Au(001)/BaO(001) interface
functional: ML-r2SCAN+rVV10 with HSE06 band edges
electron barrier: 2.3 eV

Cu(001)/Sn-ended SrSnO3(010) interface
functional: ML-r2SCAN+rVV10 with HSE06 band edges
electron barrier: 0.9 eV

Rh(001)/corundum-structured Ga2O3(0001) interface
functional: ML-r2SCAN+rVV10 with HSE06 band edges
electron barrier: 1.9 eV

Pt(001)/Al2SiO5(101) interface
functional: ML-r2SCAN+rVV10 with HSE06 band edges
electron barrier: 3.6 eV

Cr(110)/LaOCl(001) interface
functional: ML-r2SCAN+rVV10 with HSE06 band edges
electron barrier: 1.4 eV

Os(0001)/Mg2SiO4(100) interface
functional: ML-r2SCAN+rVV10 with HSE06 band edges
electron barrier: 3.7 eV

Mg(0001)/BaSO4(001) interface
functional: ML-r2SCAN+rVV10 with HSE06 band edges
electron barrier: 2.8 eV

TiN(001) on GaPO4(01−12) (berlinite structure)
functional: ML-r2SCAN+rVV10 with HSE06 band edges
electron barrier: 1.8 eV

Pb(001)/MgTiO3(10−14) interface
functional: ML-r2SCAN+rVV10 with HSE06 band edges
electron barrier: 0.9 eV

Ir(001) on ZnGa2O4(001) (spinel structure)
functional: ML-r2SCAN+rVV10 with HSE06 band edges
electron barrier: 1.4 eV

Tl(0001)/CaZrO3(001) interface
functional: ML-r2SCAN+rVV10 with HSE06 band edges
electron barrier: 1.8 eV

Na(110)/Y2SiO5(−111) interface
functional: ML-r2SCAN+rVV10 with HSE06 band edges
electron barrier: 1.7 eV

Al(001) on ZnO(11−20) (wurtzite structure)
functional: ML-r2SCAN+rVV10 with HSE06 band edges
electron barrier: -0.4 eV

K(110)/MgF2(110) interface
functional: ML-r2SCAN+rVV10 with HSE06 band edges
electron barrier: 1.3 eV

Hf(0001)/KCl(001) interface
functional: ML-r2SCAN+rVV10 with HSE06 band edges
electron barrier: 1.8 eV

Tl(0001)/AlF3(01−12) interface
functional: ML-r2SCAN+rVV10 with HSE06 band edges
electron barrier: 1.3 eV